formula; symmetry; functional; band gap Eg neglecting spin-orbit coupling (r2SCAN) [eV]
orthorhombic francium potassium hydride Fr₂KH₃; Immm, no. 71; ML-r2SCAN; 2.47